Estimates, from a fitted model

ML-estimated volume per atom [Å³/atom]:
AsGa3BaO3F6 13.86
Gd2F3 16.82
Cs2GaMoF6 18.54
FeP3N3Br3Cl6 25.5
Cs2SeRe3O12 17.99
Na4Te3Ge2Se 28.8
Ge0.01Sn0.99Se 26.7
Ca3Sc2MoO9 12.05
La3HoSbAs3 28.8
La3Ti5Co15O37 10.14
BaAgI4O12 16.52
YbGdO3 13.88
YbAlAu2 (Fm-3m) 18.77
BaBi2Te4 35.8
Sr2MnNiClF7 14.93
SmY3O6 15.09